ML estimates for known or invented materials (not simulated directly):

cubic BiO3Tl3 in P213, No. 198, (100) facet by ML-r2SCAN -> ionisation energy 4.75 eV